In place of calculations or measurements, all entries below give a machine-learned model's estimate of what the named method would yield. Some random noise has been added.

System: the Mo(110)-on-Sc2O3(110) interface carrying a sheet density of 1.3e15 S atoms per cm² (remark: not checked against measurements); functional: ML-r2SCAN; impurity-modified work of separation: 0.19 J m⁻².
We consider the B_i defect at the Si(111) face beneath a layer of Zr2Si (relaxed from COD 2310931) (remark: an idealized interface), for which the ML-r2SCAN segregation energy is about -4.7 eV.
Note on a vacant site bordered by two As in substitutional positions in diamond cubic Si (Fd-3m) with an extra Ta atom between lattice sites attached: interstitial trapping energy (energy before capture minus energy after, neutral charge states throughout) with ML-HSE06 is 2.8 eV.
The predicted relaxed adhesion energy (work per area to split the interface, minimized over which surface keeps the impurity) for an interface holding N at 6.9 atoms per nm² between In(101) and Sr-ended SrVO3(001) (remark: this method has passed no lab check, and failed one on pairs that react), using ML-r2SCAN+rVV10, is about 0.51 J m⁻².
The ML-HSE06 value of the binding energy (positive if they attract) (between neutral defects) for Br on As's site next to Cr on Ga's site in zinc-blende GaAs (F-43m) is 0.4 eV.
For a complex of interstitial Co and a Pd-for-Si substitution in 4H-SiC, we find the ML-HSE06 complex binding energy (neutral pair from neutral constituents, positive means attraction) to be about 2.7 eV.
The table lists the ML-HSE06 interstitial trapping energy (energy before capture minus energy after, neutral charge states throughout) for a single Na interstitial attached to the Be4V complex in Si as 3.3 eV.
Turning to an interstitial Na atom where Pb meets Ge(100) (remark: an idealized interface), the ML-r2SCAN interface segregation energy (referenced to the dopant inside the semiconductor, negative if the best interface site attracts it) amounts to -1.8 eV.
ML-HSE06 binding energy of the added interstitial for the Ta_i defect added to the B3V cluster in Ge (germanium) (remark: all defects neutral): 5.16 eV.
The value we adopt for the ML-HSE06 pairing energy (neutral pair from neutral constituents, energy released on pairing) of C on O's site next to Ti on Be's site in wurtzite BeO (P63mc) is 5.8 eV.
For a system consisting of substitutional P on the Ge site at the interface that Ge(111) forms with Hf2Ga3 (relaxed from COD 1522706) (remark: an idealized interface), the ML-r2SCAN segregation energy (negative when the best interface site is more stable than a site inside the semiconductor) is -1.6 eV.
